Machine-learning estimates, not calculations

Pbcn MgNb2O6(100) on Pna21 CdP2(110); estimated r2SCAN+rVV10; W_sep: 1.19 J/m²
cubic TbMg(100)/cubic TaIr₃(110) junction; estimated r2SCAN+rVV10; W_sep: 4.51 J/m²
rhombohedral NdAlO₃(101̄4)/cubic TiPtSn(110) junction; estimated r2SCAN+rVV10; W_sep: 1.79 J/m²
tetragonal TaNi₂(001)/hexagonal V₂AlC(101̄0) junction; estimated r2SCAN+rVV10; W_sep: 2.75 J/m²